Estimates, from a fitted model

compound | ML-estimated Debye temperature [kelvins]
ScCo4As2, 370
BaPd2Li, 190
LuGdSb, 210
LaEuAl4Si2, 370
monoclinic FeH6Cl2.99Be0.01N3 (space group #14), 280
Zn2W2O7, 400
ZrPtHf, 240
Sn0.45In0.55Te, 170